Estimates, from a fitted model

For each compound: ML-estimated enthalpy of formation [eV/atom]; ML-estimated shear modulus μ [GPa]; ML-estimated melting point [K]
Ti3Yb2Te3O15: -2.60, 49, 1500
Ti4Nb7Ge6: -0.62, 100, 2200
Ba3La3Y13SiO29: -3.76, 59, 2300
lanthanum gadolinium oxide: -3.78, 65, 2500
AsAuS2: -0.11, 13, 710
La0.4Gd0.6CoO2.968 (space group Pnma): -2.59, 90, 1900
GaCo3: -0.17, 60, 1400
CrH8O8: -1.05, 9, 360
Ce2Al: -0.31, 20, 1000
PdB: -0.20, 72, 1500
Ba2PdS2O20N4: -1.12, 12, 660
Bi5N6: 0.44, 35, 920
La4Si5Se9S7: -1.39, 19, 1300
zinc monoiodide: -0.62, 9, 720
Cd(NdO2)2 (space group Fd-3m, no. 227): -3.01, 43, 2000
LiH2 (space group I4/mmm): -0.28, 23, 480
Ca3As7: -0.72, 29, 1200
Sr0.9Au0.1F2: -3.88, 32, 1400
ZnCS3: -0.33, 15, 760
Fe2Br: -0.31, 18, 1100
Na0.45Cs2.55C60: 0.01, 90, 2100
BaMn2Cl6: -2.01, 11, 910
Pr3AlN0.9653Br0.0197O0.06: -0.90, 48, 1600
Te0.9Se0.1: -0.03, 15, 670
V2Se3: -0.91, 42, 1500
Li3Sn3W2N7: -0.40, 43, 1300
CeIn8Fe4: -0.15, 41, 1200
P12O29 (space group Cmcm, no. 63): -2.24, 34, 800
AlSn: 0.01, 28, 630
TiPt2: -0.84, 90, 2100
MgFe: 0.06, 40, 1200
BrIn3O4: -1.77, 40, 1800